Properties predicted by machine learning for possibly hypothetical materials (not simulated directly).

Ho2O3 (110) grown on AlGaAs2 (100) [zincblende (110)]
functional: ML-r2SCAN+rVV10 with HSE06 band edges
remark: 4f levels left out
conduction offset (film less substrate): 0.77 eV

SrO2 (001) grown on Mg4Nb2O9 (0001)
functional: ML-r2SCAN+rVV10 with HSE06 band edges
conduction offset (film less substrate): -0.09 eV

P63mc CdSe(0001)A on Pmc21 AlGaN2(010) [wurtzite (10-10)]
functional: ML-r2SCAN+rVV10 with HSE06 band edges
conduction offset (film less substrate): -2.14 eV

B (01-12) grown on SrTiO3 (100)
functional: ML-r2SCAN+rVV10 with HSE06 band edges
conduction offset (film less substrate): 1.75 eV

MoSe2 (0001) grown on RbNdSe2 (0001)
functional: ML-r2SCAN+rVV10 with HSE06 band edges
remark: 4f levels left out
conduction offset (film less substrate): -2.11 eV

Ag2BaSnS4 (001) grown on LuNbO4 (010)
functional: ML-r2SCAN+rVV10 with HSE06 band edges
conduction offset (film less substrate): -0.49 eV

triclinic HfZrO4 (110) [baddeleyite (110)] grown on Si (111)
functional: ML-r2SCAN+rVV10 with HSE06 band edges
conduction offset (film less substrate): 0.58 eV

BaMg2P2 (10-11) grown on AlP (110)
functional: ML-r2SCAN+rVV10 with HSE06 band edges
conduction offset (film less substrate): 0.01 eV

ZnSnSb2 (101) grown on InN (11-20)
functional: ML-r2SCAN+rVV10 with HSE06 band edges
conduction offset (film less substrate): 1.14 eV

Pmc21 ScAlN2(100) [wurtzite (11-20)] on I-4 ZnGa2S4(100)
functional: ML-r2SCAN+rVV10 with HSE06 band edges
conduction offset (film less substrate): 1.70 eV

MgPSe3 (0001) grown on PtF4 (010)
functional: ML-r2SCAN+rVV10 with HSE06 band edges
conduction offset (film less substrate): 1.52 eV

BaZnO2 (01-12) grown on KNbO3 (010)
functional: ML-r2SCAN+rVV10 with HSE06 band edges
conduction offset (film less substrate): 1.50 eV

Pbam Ca2SnO4(010) on Fm-3m TbN(100)
functional: ML-r2SCAN+rVV10 with HSE06 band edges
remark: 4f levels left out
conduction offset (film less substrate): 0.96 eV

C2/m Ca3V2O8(201) on F-43m SiGe(110)
functional: ML-r2SCAN+rVV10 with HSE06 band edges
conduction offset (film less substrate): -0.16 eV

P4/ncc Sr3SiO5(110) on Fd-3m Si(111), fit 2
functional: ML-r2SCAN+rVV10 with HSE06 band edges
conduction offset (film less substrate): 2.46 eV

Fm-3m KI(110) on P42/mnm TiO2(101)
functional: ML-r2SCAN+rVV10 with HSE06 band edges
conduction offset (film less substrate): 2.06 eV